crystal & symmetry & theory & bulk modulus [GPa] \\
\hline
Sr$_{3}$Mg$_{11}$Ga$_{8}$Pt$_{6}$Au$_{2}$ & Pm, #6 & ML-DFT (r2SCAN) & 75 \\